Estimates, from a fitted model

Columns: ML-estimated bulk modulus B [GPa]; ML-estimated thermal conductivity [W/(m K)]
H₃YF₆: 34.8 2.0